# Learned estimates of DFT results for known or invented materials (not simulated directly)

We ran ML-r2SCAN+rVV10 with HSE06 band edges on a Mg_{Sc} center in BiScTe₃ [R3m, #160] (growth conditions giving the lowest defect formation energy) (remark: further charges may be stable) and found that its defect formation energy E^f for a mid-gap Fermi level is -0.24 eV.
We ran ML-HSE06 hybrid DFT on Ba₂CaBiO₆ [P3̄1c, #163] and found that its estimated E_gap is 0.00 eV.